Properties predicted by machine learning for real and hypothetical materials (not simulated directly):

Formula	Functional	Remark	Unrelaxed interfacial separation energy per unit area [J/m2]
FeSi3–amorphous ZrO2 interface, with 2 interfacial O atoms per nm²	ML-DFT-r2SCAN	a learned potential made the glass	2.63
Rh–amorphous Al2O3 interface, with 2 interfacial O atoms per nm²	ML-DFT-r2SCAN	a learned potential made the glass	1.58
crystalline Sn–amorphous ZrO2 interface	ML-DFT-r2SCAN	a learned potential made the glass	0.50
Os on amorphous HfSiO4 with 2 O/nm² between them	ML-DFT-r2SCAN	a learned potential made the glass	1.02
crystalline Pd3HfN4 on amorphous HfO2 with 7 O/nm² between them	ML-DFT-r2SCAN	a learned potential made the glass	3.23
Mg3Ni–amorphous Al2O3 interface	ML-DFT-r2SCAN	a learned potential made the glass	1.52
crystalline ZrAlN2–amorphous Al2O3 interface, with 2 interfacial O atoms per nm²	ML-DFT-r2SCAN	a learned potential made the glass	3.31
Nb3W on amorphous ZrO2	ML-DFT-r2SCAN	a learned potential made the glass	3.39
Ru3Cr on amorphous HfSiO4	ML-DFT-r2SCAN	a learned potential made the glass	1.26
Ru3Hf–amorphous HfO2 interface	ML-DFT-r2SCAN	a learned potential made the glass	2.91
crystalline Hf3VN4 on amorphous ZrO2 with 4.5 O/nm² between them	ML-DFT-r2SCAN	a learned potential made the glass	5.41
Ru3Al–amorphous HfSiO4 interface	ML-DFT-r2SCAN	a learned potential made the glass	1.31